Machine-learning estimates, not calculations

| Crystal | Space group | Case | Functional | Remark | Result |
|---|---|---|---|---|---|
| diamond cubic Si | Fd-3m | Pd on Si's site next to Pt on Si's site | ML-HSE | shallow levels aren't counted | charge-state transition level (+1/0) referenced to the VBM 0.27 eV |
| Si2N2O | Cmc2_1 | Zn_Si–O_N center | surrogate HSE | - | binding energy of the complex (isolated defects minus complex) for (O_N–Zn_Si)⁻¹ from O_N⁺¹ + Zn_Si⁻² 2.95 eV |
| GaAs | - | Si_As–Sc_Ga center | ML-estimated HSE | - | binding energy of the complex (isolated defects minus complex) for (Sc_Ga–Si_As)⁰ from Sc_Ga⁰ + Si_As⁻¹ + h⁺ 0.04 eV |
| CuAu-I ordered InGaAs2 | P-4m2 | Zn_Ga–Li_Ga center, an ordered alloy | ML-predicted HSE | - | binding energy of the complex (isolated defects minus complex) for neutral pair from neutral constituents 0.17 eV |
| 4H-SiC | - | vacancy-mediated I diffusion on the C sublattice, q=+1 | estimated r²SCAN | - | migration barrier 5.1 eV |
| zircon-type HfSiO4 | - | Ni_i–Ga_Si center | surrogate HSE | - | binding energy of the complex (isolated defects minus complex) for (Ga_Si–Ni_i)⁺³ from Ga_Si⁰ + Ni_i⁺³ 0.98 eV |
| corundum (Al2O3) | - | H_i–W_Al center | ML-estimated HSE | shallow levels aren't counted | charge-state transition level (0/-1) under the CBM 2.14 eV |
| baddeleyite-type HfO2 | - | B_Hf–Al_Hf center | ML-HSE | - | binding energy of the complex (isolated defects minus complex) for (Al_Hf–B_Hf)⁻³ from Al_Hf⁻¹ + B_Hf⁻² -0.01 eV |
| tetragonal SrTiO3 | I4/mcm | Sc on Ti's site next to interstitial N | estimated HSE | - | binding energy of the complex (isolated defects minus complex) for Fermi energy at the conduction band edge -0.02 eV |
| HfZrO4 | Pc | Ti_Hf–Sr_Hf center, an ordered alloy | estimated HSE | shallow levels aren't counted | charge-state transition level (-2/-3) referenced to the VBM 4.21 eV |
| argutite (GeO2) | - | K_i–V_O center | ML-estimated HSE | - | binding energy of the complex (isolated defects minus complex) for Fermi energy at the conduction band edge 0.69 eV |
| β-Ga2O3 | - | C diffusing interstitially, q=+2 | ML-r²SCAN | - | migration barrier 1.36 eV |
| zinc-blende CdTe | F-43m | I on Te's site next to interstitial H | surrogate HSE | - | binding energy of the complex (isolated defects minus complex) for (I_Te–H_i)⁰ from I_Te⁺¹ + H_i⁻¹ 0.7 eV |
| hexagonal La2O3 | P-3m1 | Lu on La's site next to Na on La's site | ML-estimated HSE | - | binding energy of the complex (isolated defects minus complex) for neutral pair from neutral constituents 0.37 eV |
| monoclinic ZrO2 | P2_1/c | Nb_Zr–K_Zr center | ML-predicted HSE | - | binding energy of the complex (isolated defects minus complex) for (K_Zr–Nb_Zr)⁻² from K_Zr⁻³ + Nb_Zr⁺¹ 0.89 eV |
| wurtzite ZnO | P63mc | Fe on Zn's site next to In on Zn's site | ML-HSE | - | binding energy of the complex (isolated defects minus complex) for (Fe_Zn–In_Zn)⁺¹ from Fe_Zn⁰ + In_Zn⁺¹ 0.08 eV |